Machine-learning estimates, not calculations

When a film of rhombohedral PdCoO₂(0001) on hexagonal Ru₇B₃(0001) is calculated with surrogate r2SCAN+rVV10, the work per unit area to separate the interface into two free surfaces is 4.8 J/m².
When Cmce P(010) on F-43m InSb(110) is calculated with surrogate r2SCAN+rVV10, the work per unit area to separate the interface into two free surfaces is 0.2 J/m².
We ran surrogate r2SCAN+rVV10 on a film of rhombohedral Sb(0001) on cubic VH₂(111) and found that its work per unit area to separate the interface into two free surfaces is 0.7 J/m².
We ran surrogate r2SCAN+rVV10 on a film of tetragonal PdS(110) on cubic RuSi(110) and found that its work per unit area to separate the interface into two free surfaces is 2.1 J/m².
We ran surrogate r2SCAN+rVV10 on Ca(111) on CoSi(001) (FeSi structure) (remark: this method has passed no lab check, and failed one on pairs that react) and found that its reversible work per unit area to separate the interface into two free surfaces is 2.6 J/m².
When Pmmn CuTe(001) on Pnna BiNbO4(110) is calculated with surrogate r2SCAN+rVV10 (remark: this method failed a lab check: work of separation), the work per unit area to separate the interface into two free surfaces is 0.3 J/m².
When a film of rhombohedral Sb₂TeSe₂(0001) on monoclinic V₂O₅(001) is calculated with surrogate r2SCAN+rVV10, the work per unit area to separate the interface into two free surfaces is 0.3 J/m².
We ran surrogate r2SCAN+rVV10 on a film of cubic Pd(111) on cubic MgCu₂(111) and found that its work per unit area to separate the interface into two free surfaces is 4.1 J/m².
We ran surrogate r2SCAN+rVV10 on a film of hexagonal RhTe(101̄0) on rhombohedral NiS(022̄1) and found that its work per unit area to separate the interface into two free surfaces is 0.8 J/m².
We ran surrogate r2SCAN+rVV10 on a film of rhombohedral Ti₅Al₂C₃(0001) on hexagonal Dy(0001) and found that its work per unit area to separate the interface into two free surfaces is 2.9 J/m².
We ran surrogate r2SCAN+rVV10 on F-43m ZnS(110) on Pnnm PtO2(110) and found that its work per unit area to separate the interface into two free surfaces is 1.3 J/m².
We ran surrogate r2SCAN+rVV10 on a film of cubic Na(100) on cubic Rh(111) and found that its work per unit area to separate the interface into two free surfaces is 1.7 J/m².
When a film of orthorhombic PbBr₂(001) on tetragonal TlInSe₂(100) is calculated with surrogate r2SCAN+rVV10, the work per unit area to separate the interface into two free surfaces is 0.3 J/m².
When a film of hexagonal V₂AlC(0001) on cubic GaSb(110) is calculated with surrogate r2SCAN+rVV10 (remark: this method failed a lab check: work of separation), the work per unit area to separate the interface into two free surfaces is 2.8 J/m².
We ran surrogate r2SCAN+rVV10 on a film of tetragonal MnAl(001) on monoclinic Nb₂Se₃(101̄) and found that its work per unit area to separate the interface into two free surfaces is 1.6 J/m².
We ran surrogate r2SCAN+rVV10 on a film of hexagonal Ti₅Si₃(0001) on trigonal SrMg₂Sb₂(0001) (remark: this method failed a lab check: work of separation) and found that its work per unit area to separate the interface into two free surfaces is 1.7 J/m².
When a film of hexagonal Nb₄AlC₃(0001) on tetragonal FePd(101) is calculated with surrogate r2SCAN+rVV10, the work per unit area to separate the interface into two free surfaces is 4.4 J/m².
When a film of cubic LaZn(111) on monoclinic MgV₂O₆(001) is calculated with surrogate r2SCAN+rVV10 (remark: this method failed a lab check: work of separation), the work per unit area to separate the interface into two free surfaces is 2.3 J/m².
When a film of cubic HfRu(110) on hexagonal MgB₂(101̄1) is calculated with surrogate r2SCAN+rVV10, the work per unit area to separate the interface into two free surfaces is 3.8 J/m².
When a film of monoclinic GdTaO₄(001) on rhombohedral B₆O(011̄2) is calculated with surrogate r2SCAN+rVV10, the work per unit area to separate the interface into two free surfaces is 2.8 J/m².
We ran surrogate r2SCAN+rVV10 on a film of monoclinic La₂SiO₅(010) on monoclinic ZnV₂O₆(101̄) and found that its work per unit area to separate the interface into two free surfaces is 0.9 J/m².
When CoAl(110) on AlF₃(112̄0) is calculated with surrogate r2SCAN+rVV10 (remark: this method failed a lab check: a work of adhesion's change between two substrates), the reversible work per unit area to separate the interface into two free surfaces is 0.5 J/m².
When Hf(0001) on Ta₂B(101) is calculated with surrogate r2SCAN+rVV10 (remark: this method has passed no lab check, and failed one on pairs that react), the reversible work per unit area to separate the interface into two free surfaces is 4.5 J/m².
When a film of orthorhombic Mo₂C(010) on hexagonal LaZn₅(0001) is calculated with surrogate r2SCAN+rVV10, the work per unit area to separate the interface into two free surfaces is 3.3 J/m².
When Mg(0001) on Nb₂C(011̄1) is calculated with surrogate r2SCAN+rVV10 (remark: this method has passed no lab check, and failed one on pairs that react), the reversible work per unit area to separate the interface into two free surfaces is 2.5 J/m².
When a film of cubic Fe(111) on tetragonal MnAl(001) is calculated with surrogate r2SCAN+rVV10, the work per unit area to separate the interface into two free surfaces is 4.5 J/m².
When a film of cubic PbTiO₃(110) on tetragonal BaTiO₃(110) is calculated with surrogate r2SCAN+rVV10, the work per unit area to separate the interface into two free surfaces is 2.9 J/m².
We ran surrogate r2SCAN+rVV10 on Im-3m Nb(110) on Fm-3m CaSe(100) (remark: this method failed a lab check: work of separation) and found that its work per unit area to separate the interface into two free surfaces is 1.1 J/m².
When Ce(111) on Mo₂N(001) is calculated with surrogate r2SCAN+rVV10 (remark: this method has passed no lab check, and failed one on pairs that react), the reversible work per unit area to separate the interface into two free surfaces is 3.2 J/m².
When Pnnm CrB4(101) on Fm-3m Ca(100) is calculated with surrogate r2SCAN+rVV10, the work per unit area to separate the interface into two free surfaces is 2.7 J/m².
We ran surrogate r2SCAN+rVV10 on a film of cubic Th(111) on cubic Ti₃AlC(100) and found that its work per unit area to separate the interface into two free surfaces is 2.8 J/m².
When a film of cubic SrMg(100) on cubic ScS(100) is calculated with surrogate r2SCAN+rVV10, the work per unit area to separate the interface into two free surfaces is 0.9 J/m².